Estimated by a model fitted to DFT

When LiYF₄ (112) with a Re (0001) overlayer is calculated with ML-predicted r²SCAN+rVV10 (remark: this method failed a lab check: a work of adhesion's change between two substrates), the interfacial work of separation is 0.6 J/m^2.

When Ir₃Ge₇ (110) grown on Zr₅Te₆ (101̄1) is calculated with ML-predicted r²SCAN+rVV10, the interfacial work of separation is 1.53 J/m^2.